Surrogate-model predictions for known or invented materials (not first-principles results):

compound; symmetry; system; functional; remark; result
Nb(110) on YF3(010) (β-YF3 structure); -; -; ML-r²SCAN+rVV10 with HSE06 band edges; -; φ_Bn 3.25 eV
RbNbWO6(OH)·H2O; P2_1/c, No. 14; -; ML-r²SCAN; -; hole effective mass m_p* 13.1 m₀
IrNbNi2; P4/mmm, No. 123; neutral vacancy on the nickel sublattice (V_Ni), Ni-rich conditions; ML-r²SCAN; -; defect formation enthalpy ΔH_f 1.97 eV
GeSe6Si2; P-4n2, No. 118; -; ML-r²SCAN+rVV10; -; effective mass of electrons 0.59 m₀
Bi4In5Pd; P4/mmm, No. 123; -; ML-r²SCAN; -; estimated electronic band gap 0.00 eV
Sr2La2Pr4PdO12; C2/c; -; ML-HSE06; -; high-frequency dielectric constant 4.17
InAlP2(110)–NbGa3 interface; -; -; ML-r²SCAN with HSE06 band edges; this method failed a lab check; φ_Bn 1.02 eV
La2MgTiO6; P21/c; O vacancy; ML-r²SCAN with HSE06 band edges; further charges may be stable; E(1+/0) - E_VBM 4.03 eV
Be6Ge5Se20Zn4; I-4, No. 82; -; ML-r²SCANh; without LO-TO splitting; top zone-centre optical mode 547 cm-1
InxGa1−xAs (x = 0.5625)/In0.125Al0.5Ga0.375As, coherently strained to (001)-oriented InP; -; -; ML-HSE06 + SOC; this method failed a lab check; valence band offset ΔE_v (positive if lower in the second layer) 0.15 eV
Ce(001)/SrMoO4(001) (scheelite structure); -; -; ML-r²SCAN+rVV10; this method failed a lab check; interfacial work of separation 1.71 J/m2
SiSn3Ti4; P2_1/m, No. 11; -; ML-r²SCAN; -; resistivity ρ at 300 K 51 uOhm cm
AlAs3Zn3; P2/m, No. 10; one arsenic and one aluminum atom with their lattice sites swapped, charge: 0; ML-r²SCAN+rVV10; -; formation energy of a close antisite pair 2.21 eV
Ta2PdS5; C2/m; S migration by the vacancy mechanism, path: the easiest; ML-r²SCAN+rVV10 on a learned potential's paths; -; activation barrier for hopping 1.38 eV
amorphous Mg0.9P0.1O1.15 on monolayer WSe2; -; -; ML-r²SCAN with hybrid band edges; "a learned potential made the glass; this method failed a lab check"; electron injection barrier 2.50 eV
Ba2O5Y2; Ibam, No. 72; -; ML-r²SCAN; -; estimated electronic band gap 3.13 eV
Bi2O(CrO4); C2/c; -; ML-r²SCAN; -; formation energy from the elements -1.59 eV atom⁻¹
FrCsCa2H2F4; P4/mmm; -; ML-r²SCAN; -; modulus of rigidity 24.0 GPa
LaGaO3/YGa0.5In0.5O3 on Sr0.5Pb0.5Ti0.75Ge0.25O3(001); -; -; an ML model of a dielectric-dependent hybrid + SOC; this method failed a lab check; conduction band offset ΔE_c (positive if lower in the first layer) -0.33 eV
InMo2Ti; P4_2/mmc, No. 131; (212)-oriented surface; ML-r²SCAN; -; WF 4.07 eV
Rh2SnZn; P4/mmm, No. 123; (110)-oriented surface; ML-r²SCAN; -; WF 4.70 eV
CuGeSe3; P4_2/mcm, No. 132; (100)-oriented surface; ML-r²SCAN+U+rVV10; -; γ_surf 0.24 J/m2
GeSSe; P1, No. 1; -; ML-r²SCAN and r²SCAN+rVV10; -; static dielectric constant 8.1
CdK4O3; I-4m2, No. 119; -; ML-r²SCAN+rVV10; -; estimated electronic band gap 1.70 eV
a-Fe-B-Si (35 at.% B and 16 at.% Si, balance Fe); -; -; ML-r²SCAN; a learned potential made the glass; formation energy relative to the pure elements -0.02 eV atom⁻¹
LiPSeZn2; R3m, No. 160; (11-20)-oriented surface; ML-r²SCAN+rVV10; -; γ_surf 0.68 J/m2
Al2Ba3N4; C2/c, No. 15; one aluminum and one barium atom with their lattice sites swapped, charge: 0; ML-r²SCAN; -; formation energy of a close antisite pair 4.28 eV
β-In0.25Ga1.75O3/β-Al1.5In0.5O3 on β-Al0.5Ga1.5O3(010); -; -; an ML model of a dielectric-dependent hybrid + SOC; this method failed a lab check; conduction band offset ΔE_c (positive if lower in the first layer) 1.05 eV
Hf3Ti21Nb24FeN7; P63/mmc; neutral N vacancy, N-rich; ML-r²SCAN; -; defect formation enthalpy ΔH_f 4.07 eV
a-Te-Si-Al-As (23 at.% Si, 16 at.% Al and 6 at.% As, balance Te); -; -; ML-r²SCAN+rVV10; a learned potential made the glass; Young's modulus 24.6 GPa
Sb(0001)/MgWO4(010) (wolframite structure); -; -; ML-r²SCAN+rVV10; this method failed a lab check; interfacial work of separation 0.30 J/m2
B2MoO6P; R-3, No. 148; -; ML-r²SCAN, quasi-harmonic to first order; -; r²SCAN orientation-averaged coefficient of linear thermal expansion at 300 K 4.1 ×10⁻⁶ K⁻¹